Machine-learning estimates, not calculations

With estimated r2SCAN+rVV10, we obtain for a HfIr₃(100) [Pm3̄m]/BaAgP(101̄0) [P6₃/mmc] junction (remark: this method failed a lab check: work of separation) a work of separation of 3.09 J/m².
With estimated r2SCAN+rVV10, we obtain for Fm-3m Co2MnSi(211) on P-3m1 Rb2PtC2(10-10) (remark: this method failed a lab check: work of separation) a work of separation of 0.55 J/m².
With estimated r2SCAN+rVV10, we obtain for a NbIr(110) [P4/mmm]/Ta₂B(101) [I4/mcm] junction a work of separation of 5.4 J/m².
Calculations on Pnma SrNbO3(100) on Fm-3m LiF(100) with estimated r2SCAN+rVV10 (remark: this method failed a lab check: work of separation) yield a work of separation of 0.57 J/m².
Calculations on a Ga₂O₃(011̄2) [R3̄c]/Sr₃V₂O₈(0001) [R3̄m] junction with estimated r2SCAN+rVV10 yield a work of separation of 1.15 J/m².
With estimated r2SCAN+rVV10, we obtain for a Ni₂Si(001) [Pnma]/SiTe₂(011̄1) [P3̄m1] junction a work of separation of 2.05 J/m².
Calculations on Pbam Ru5Si3(110) on Im-3m W(110) with estimated r2SCAN+rVV10 yield a work of separation of 5.13 J/m².
With estimated r2SCAN+rVV10, we obtain for a Zr₅Al₃C(101̄1) [P6₃/mcm]/Ca₂PI(101̄4) [R3̄m] junction (remark: this method failed a lab check: work of separation) a work of separation of 1.33 J/m².
Calculations on a Cu₂CdSnTe₄(001) [I4̄2m]/Cs₂HgO₂(001) [I4/mmm] junction with estimated r2SCAN+rVV10 yield a work of separation of 0.26 J/m².
Calculations on P212121 ZnO2H2(001) on P3221 SiO2(10-11) with estimated r2SCAN+rVV10 yield a work of separation of 1.96 J/m².
Calculations on Fm-3m HfO2(110) on I4/mmm Sr4P2O(001) with estimated r2SCAN+rVV10 yield a work of separation of 0.85 J/m².
Calculations on Fm-3m PbS(100) on F-43m CuI(100) with estimated r2SCAN+rVV10 yield a work of separation of 0.49 J/m².